Approximate values: calculated results with some random noise added.

The impurity transfer energy from bulk GaAs to bulk Al0.5Ga0.5As obtained with approximate r²SCAN for a substitutional Zn impurity (Al or Ga site) at the Al0.5Ga0.5As/GaAs(001) interface (1.56×10¹⁴/cm²) is about 0.2 eV.
What does approximate r²SCAN give for the metastable trap level Et − Ev (1−/2−) of N_{O}–Va_{Zn} in IGZO (P2/m, modeled as an ordered alloy) (remark: N_O–v_Zn can rearrange into a lower defect)? 0.62 eV.
The approximate r²SCAN functional places the E(solute at interface) − E(solute in bulk In0.5Ga0.5P) for a substitutional Sn impurity (Ga or In site) at the In0.5Ga0.5P/GaAs(001) interface (1.56×10¹⁴/cm²) at about -0.08 eV.
The predicted CBM of GaAs0.8125P0.1875 relative to In0.375Al0.625P for the interface of In0.375Al0.625P with GaAs0.8125P0.1875, pseudomorphic on Al0.8125Ga0.1875As(110), using approximate HSE06+SOC, is -0.22 eV.
According to approximate r²SCAN, the formation energy of a vacancy for Al-vacancy-assisted migration of Al-site Zr in fcc aluminum equals 0.84 eV.
Density functional theory with approximate HSE puts the acceptor ionization energy (0/1−) for Ti_{Hf} in zircon-type hafnium orthosilicate at about 4.1 eV.
Modelling Pd_{i} diffusion in hexagonal lanthanum(III) oxide (2+ charge state) with approximate r²SCAN, one finds that the upper limit of the migration energy for three-dimensional diffusion is about 2.39 eV.
For the metastable trap level Et − Ev (2+/1+) of Cl_{Te}–Ga_{Cd} in sphalerite-type cadmium telluride, approximate r²SCAN yields 0.93 eV.
Approximate HSE Eb (positive if bound) for (Li_{Ga}–N_{O})[3+] formed from Li_{Ga}[1+] + N_{O}[2+] for Li on Ga's site next to N on O's site in β-Ga2O3 (C2/m): 4.2 eV.
We consider the interface of ZnSe with ZnSe0.875Te0.125, pseudomorphic on ZnSe(001), for which the approximate HSE06+SOC CBM of ZnSe0.875Te0.125 relative to ZnSe is 0.04 eV.
The entry for N incorporated on Ge or Si sites at the boundary between the Si0.75Ge0.25 layer and the underlying Si(110) (1.19×10¹⁴/cm²) (remark: another sort of site lies lower; the alloy is an ordered stand-in) records the approximate HSE relative solute energy in bulk Si0.75Ge0.25 (solute in bulk Si taken as zero) as -0.2 eV.
Density functional theory with approximate r²SCAN puts the E(solute at interface) − E(solute in bulk Al0.25Ga0.75As) for Sb in place of As at the interface of Al0.25Ga0.75As on GaAs(001) (1.56×10¹⁴ per cm²) at -0.1 eV.
We consider SrTiO3 (110) covered by BeS (110), for which the approximate r2SCAN+rVV10 with HSE06 band edges VBM of BeS relative to SrTiO3 is 1.51 eV.
